Estimates, from a fitted model

# ML-estimated band gap [eV]; ML-estimated energy of formation [eV/atom]
Tl19Ni7Sb4H19C4Se19 (Cmcm, no. 63) 0.97 -0.15
SrPdAs4O12 2.38 -1.62
Cr2Zn2BaAs4 0.42 -0.55
MnSe0.1S1.9 1.89 -0.72
CuSmSF 2.52 -2.37
RbGaSe0.2S1.8 3.22 -1.26
Ga4Sr4S11 3.39 -1.60
Ca0.98Ba0.02Se 4.11 -2.31
LiIn(ClO3)4 6.25 -0.46
Rb2Cd11Te10Se2 1.52 -0.63
Mo0.24W0.76S2 2.07 -0.92
Ge0.91Sn0.09 0.49 0.00
CsC6O3B2H4Br3 3.85 -0.76
Sr0.1Ca1.9FeMoO6 (P2_1/c, no. 14) 0.74 -2.56
TiZrS4 1.01 -1.59
Al2CTe0.2S0.8 (I-42d) 2.40 -0.71
GaP0.9Sb0.1 1.95 -0.47
SnNd2O4 2.98 -3.06
K2SrSiS4 4.16 -1.62
calcium phosphide (Ca3P2) 1.65 -1.28
TiW2O8 3.44 -2.46
CrO6Sm3 3.02 -3.47
Ti0.99Be2V0.01O4 3.31 -3.17
Na3Zn13GeAs11 1.04 -0.34